Machine-learning estimates for materials that may not exist (not first-principles results)

crystal, symmetry, system, functional, unrelaxed formation energy E_f [eV]
SrIn2Si2, P-3m1, "neutral In vacancy, In-rich", ML-r²SCAN, 2.3
TbMnB₄ (terbium manganese boride), #55, "neutral B vacancy, B-rich", ML-r²SCAN, 2.6